Rough figures, taken from calculations and perturbed at random.

Note on the InAs/AlGaSb (Al fraction 0.75) heterojunction, coherently strained to (001)-oriented InAs: hole barrier from the first layer into the second with approximate HSE06 with spin–orbit coupling is about -0.2 eV.
Approximate r2SCAN segregation energy at the deepest site for Li in Mo at 600 K: about -0.84 eV.
Within the approximate r2SCAN approximation, the lowest energy found relative to the nearest pair (charge -3, 3.23 Å apart) for P on N's site next to a vacancy of Ga in wurtzite GaN (P63mc) (remark: P_N–v_Ga can rearrange into a lower defect) takes the value 1.37 eV.
For the hole barrier from the first layer into the second for the InP/In₀.₇₅Ga₀.₂₅As₀.₈₇₅P₀.₁₂₅ heterojunction, coherently strained to (001)-oriented InP, the approximate HSE06 with spin–orbit coupling value is about -0.37 eV.
With the approximate HSE06 functional, the binding energy (positive if they attract) (Fermi level at the conduction band's bottom) for a nearest-neighbor Zr_Si–Oᵢ pair in alpha-quartz silicon(IV) oxide (P3₂21, no. 154) works out to about 1.2 eV.
The approximate HSE06 data give the transition level below conduction band (0/-1) for a nearest-neighbor B_Si–N_O pair in orthorhombic disilicon dinitride oxide (Si₂N₂O) (Cmc2₁, no. 36) as about 4.94 eV.
With exchange and correlation described by approximate r2SCAN+rVV10, the work of separation for Fddd BaAu2P4(001) on R3m BaTiO3(11-20) is 0.65 J/m².
The approximate r2SCAN functional places the segregation energy (from the interior of In0.25Ga0.75As) for Cu_i at the In₀.₂₅Ga₀.₇₅As/GaAs(001) heterointerface (1.56×10¹⁴ per cm²) at about 0.12 eV.
With exchange and correlation described by approximate r2SCAN, the lowest energy found relative to the nearest pair (charge 0, 3.08 Å apart) for a nearest-neighbor C_N–Ge_Al pair in aluminium nitride (AlN) is 0.88 eV.
In the approximate r2SCAN+rVV10 with HSE06 band edges description of P63/mmc MoS2(0001) on Pnna SnWO4(010), the conduction offset (film less substrate) is -0.60 eV.
For interfacial Si occupying Ga or In lattice sites in the In₀.₅Ga₀.₅P/GaAs(001) heterostructure (1.56×10¹⁴ per cm²), approximate HSE06 gives the segregation energy (from the interior of In0.5Ga0.5P) as about 0.20 eV.
Checked the approximate HSE06 with spin–orbit coupling hole barrier from the first layer into the second for In0.3125Al0.6875As0.25P0.75/GaAs on GaAs(001) and got about -0.84 eV.
[approximate r2SCAN (VASP, relaxed)] The shift of the electron barrier for the P-for-Si substitution in layer 1 of a-Pt₀.₅₀Si₀.₅₀/Si interface sample 2 (site 1, NN: 2 Pt + 2 Si) is about -0.08 eV.
Based on approximate HSE06, the binding energy (positive if they attract) (between neutral defects) for a nearest-neighbor N_Ge–S_Ge pair in germanium (Ge) is estimated at about 2.16 eV.
Within the approximate r2SCAN approximation, the migration barrier (in all three dimensions) for Sb migration by the vacancy mechanism in AlAs (F-43m, zinc-blende, on As's site, paired with a vacancy of As, charge +1) (remark: The lowest form's or the saddle's largest moves, in the smaller cell and then in HSE06, add up to over 0.8 Å, so HSE06's value is less sure) takes the value about 2.58 eV.
In approximate r2SCAN, the lowest energy found relative to the nearest pair (charge +1, 3.61 Å apart) associated with a nearest-neighbor Be_Si–Cl_C pair in 4H-carborundum is 2.3 eV.
The value we adopt for the approximate PBE0 binding energy (positive if they attract) (Cl_O(+1) + N_O(+5) → Cl_O–N_O(+6)) of Cl on O's site next to N on O's site in monoclinic ZrO2 (P21/c) (remark: Cl_O–N_O(+6) may not be converged) is about 0.0 eV.
If you need the segregation energy (from the interior of In0.5Ga0.5As) for substitutional O on the As site at the In₀.₅Al₀.₅As/In₀.₅Ga₀.₅As(001) interface (1.44×10¹⁴ per cm²), approximate r2SCAN gives about -1.00 eV.
